Surrogate-model predictions for possibly hypothetical materials (not first-principles results)

When a N-on-S antisite in Sr(SCN)2 (space group C2/c, no. 15) is calculated with ML-r2SCAN with HSE06 band edges (remark: further charges may be stable), the (0/+1) CTL above the VBM is 0.69 eV. When Pm-3m TlCl(110) on R-3m KLaTe2(10-14) is calculated with ML-r2SCAN+rVV10 with HSE06 band edges, the valence-band edge of TlCl above that of KLaTe2 is -1.35 eV. When the Co-Pt-Sn compound Co2PtSn4 (space group R-3m, no. 166) is calculated with ML-r2SCAN, the predicted band gap is 0.00 eV. When ZrSi on H-terminated diamond(110) is calculated with ML-r2SCAN, the interfacial energy is 1.09 J m-2. When interstitial As in Ga4P3As (space group I-42m, no. 121) (growth conditions most conducive to defect formation) is calculated with ML-r2SCAN+rVV10 with HSE06 band edges (remark: further charges may be stable), the defect formation energy with E_F halfway between the VBM and CBM is 4.01 eV. When a missing O atom in gadolinium aluminum titanium oxide GdAlTiO5 (space group Pbam, no. 55) is calculated with ML-r2SCAN with HSE06 band edges (remark: further charges may be stable), the (−1/0) CTL above the VBM is 4.54 eV. We ran ML-r2SCAN on Ba2RhO3F (space group P4/nmm, no. 129) (remark: without LO-TO splitting) and found that its highest Γ-point phonon frequency is 578 1/cm. When amorphous Ta51Cu27La22 oxide is calculated with ML-r2SCAN with HSE06's shift (remark: a learned potential made the glass; this method failed a lab check), the predicted optical band gap (Tauc) is 4.36 eV.